Surrogate-model predictions for materials that may not exist

When orthorhombic Ti₂AlS in Cmcm is calculated with ML-r2SCAN+rVV10, the Debye temperature is 555 K.

When monoclinic Ga₂Se₃(010) with a tetragonal Pb₂ZrTiO₆(100) [perovskite (110)] overlayer is calculated with ML-r2SCAN+rVV10, the interface dipole is -0.89 eV.

We ran ML-r2SCAN on HgAs2 in P43212 and found that its distance to the next valence band is 0.003 eV.

We ran ML-r2SCAN on tetragonal V₂IrAu in P4/mmm and found that its absorption of a small sphere in water (700 to 1350 nm) is 3.94 μm²/μm³.

We ran ML-r2SCAN on orthorhombic Sc₂PdP₂O₇ in Imma and found that its gap slope with pressure is -1 meV/GPa.

We ran ML-r2SCAN+rVV10 on L21 Co₂FeAl(100) with a pyrite-type PdAs₂(110) overlayer and found that its shortest distance across is 2.29 Å.

When Na2Ti2AgPdF15 in P-1 is calculated with ML-r2SCAN and HSE06, the reflectance below the gap is 0.0547.

We ran ML-r2SCAN shifted to the HSE06 gap on CeCdCl6 in P-31c and found that its birefringence at long wavelengths is 0.029.

We ran ML-r2SCAN+rVV10 on tetragonal Ca₂LaMo in P4/nmm and found that its least unscreened plasma energy over polarisations is 2.12 eV.

We ran ML-r2SCAN on CrTeSe in F-43m and found that its largest spin moment within a sphere is 2.81 μB.

When triclinic Zn₂AlTiGe₂O₉F in P-1 (at 300 K) is calculated with ML-r2SCAN, the isochoric heat capacity is 2.75 MJ/(m³ K).

When fcc Co(100) with a tetragonal Pd₄Se(100) overlayer is calculated with ML-r2SCAN+rVV10, the shortest distance across is 2.46 Å.